Estimated by a model fitted to DFT

P63/mmc Tm(0001) on P6/mmm NdGa2(10-11) / surrogate r2SCAN+rVV10 / work of separation 2.58 J/m2
YbIn(111) [Pm-3m] on top of ZrRu(111) [Pm-3m] / surrogate r2SCAN+rVV10 / work of separation 3.36 J/m2
HfSi2(021) [Cmcm] on top of BaGeF6(11-20) [R-3m] / surrogate r2SCAN+rVV10 (remark: this method failed a lab check: work of separation) / work of separation 0.35 J/m2
VB2(10-12) [P6/mmm] on top of Ag(110) [Fm-3m] / surrogate r2SCAN+rVV10 / work of separation 2.63 J/m2
P6/mmm HfB2(0001) on P63mc CdSe(0001)B / surrogate r2SCAN+rVV10 (remark: this method failed a lab check: work of separation) / work of separation 3.07 J/m2
Ba3SnO(100) [Pm-3m] on top of BaSrTi2O6(110) [I4mm] [perovskite (100)] / surrogate r2SCAN+rVV10 (remark: this method failed a lab check: work of separation) / work of separation 2.74 J/m2
Pm-3m YZn(110) on I-42d SiO2(100) / surrogate r2SCAN+rVV10 (remark: this method failed a lab check: work of separation) / work of separation 2.81 J/m2
P-3m1 Ag2BaS2(10-11) on R-3m KLaO2(10-14) / surrogate r2SCAN+rVV10 / work of separation 0.51 J/m2
I4/m Nb5Te4(110) on Ia-3 Gd2O3(110) / surrogate r2SCAN+rVV10 (remark: this method failed a lab check: work of separation) / work of separation 1.11 J/m2
P4/mbm Hf3Si2(111) on R-3m RbTmS2(10-11) / surrogate r2SCAN+rVV10 (remark: this method failed a lab check: work of separation) / work of separation 1.68 J/m2
Cr3C2(101) [Pnma] on top of Ti2GaC(0001) [P63/mmc] / surrogate r2SCAN+rVV10 / work of separation 5.36 J/m2
Ti4O5(001) [I4/m] on top of HfW2(111) [Fd-3m] / surrogate r2SCAN+rVV10 / work of separation 3.47 J/m2
BaZnO2(01-12) [P3121] on top of MgO(100) [Fm-3m] / surrogate r2SCAN+rVV10 / work of separation 0.86 J/m2
BaAu2P4(001) [Fddd] on top of ZnSe(110) [F-43m] / surrogate r2SCAN+rVV10 / work of separation 0.51 J/m2
ZrRu(110) [Pm-3m] on top of Ba3V2O8(01-12) [R-3m] / surrogate r2SCAN+rVV10 (remark: this method failed a lab check: work of separation) / work of separation 1.3 J/m2
Nb3B2(100) [P4/mbm] on top of RbAlF4(100) [P4/mbm] / surrogate r2SCAN+rVV10 (remark: this method failed a lab check: work of separation) / work of separation 1.01 J/m2
BaAgSb(0001) [P63/mmc] on top of Al2O3(0001) [R-3c] / surrogate r2SCAN+rVV10 / work of separation 1.35 J/m2
Ti3O(0001) [P-31c] on top of Bi2Te3(0001) [R-3m] / surrogate r2SCAN+rVV10 (remark: this method failed a lab check: work of separation) / work of separation 2.25 J/m2
TiTc(110) [Pm-3m] on top of V3S(100) [I-42m] / surrogate r2SCAN+rVV10 / work of separation 4.42 J/m2
I4/mcm Fe2B(101) on R-3m GaGeTe(0001) / surrogate r2SCAN+rVV10 (remark: this method failed a lab check: work of separation) / work of separation 0.49 J/m2
Pm-3m Ni3Si(100) on I-42d ZnGeP2(100) / surrogate r2SCAN+rVV10 (remark: this method failed a lab check: work of separation) / work of separation 2.88 J/m2
Pr2O2S(0001) [P-3m1] on top of CaSb2O6(10-11) [P-31m] / surrogate r2SCAN+rVV10 / work of separation 1.62 J/m2
MnIr(112) [P4/mmm] on top of Sr2Si(001) [Pnma] / surrogate r2SCAN+rVV10 (remark: this method failed a lab check: work of separation) / work of separation 2.46 J/m2
NdSe(100) [Fm-3m] on top of RbSmO2(10-11) [R-3m] / surrogate r2SCAN+rVV10 (remark: this method failed a lab check: work of separation) / work of separation 0.68 J/m2
Ir2Si(001) [Pnma] on top of HfGeTe4(010) [Cmc21] / surrogate r2SCAN+rVV10 (remark: this method failed a lab check: work of separation) / work of separation 1.28 J/m2
ZrSi2(010) [Cmcm] on top of MgTe(11-20) [P63mc] / surrogate r2SCAN+rVV10 (remark: this method failed a lab check: work of separation) / work of separation 1.1 J/m2
Co2FeAl(110) [Fm-3m] on top of CoGe2(201) [Cmce] / surrogate r2SCAN+rVV10 / work of separation 3.67 J/m2
Rh(111) [Fm-3m] on top of InBi(001) [P4/nmm] / surrogate r2SCAN+rVV10 / work of separation 2.33 J/m2
Al(111) on ZnO(11−20) / surrogate r2SCAN+rVV10 (remark: this method failed a lab check: a work of adhesion's change between two substrates) / work of separation 1.65 J/m2
I4/mcm Mo2B(001) on Fm-3m InTe(100) / surrogate r2SCAN+rVV10 / work of separation 2.49 J/m2
Im-3m Li(100) on P63/mmc Co(0001) / surrogate r2SCAN+rVV10 / work of separation 2.22 J/m2
Pm-3m YbIn(110) on P63/mmc Re(10-11) / surrogate r2SCAN+rVV10 / work of separation 3.21 J/m2